{"formula": "perovskite ZnGeO3", "sg": "Pnma", "case": "La substituting for Ge (La_{Ge})", "xc": "an ML model of the study of a defect (r2SCAN, against HSE06's band edges, with one trapped carrier's self-interaction removed)", "remark": "further charges may be stable", "formation energy of the defect with the Fermi level at mid-gap, under growth conditions that favour it [eV]": 4.50}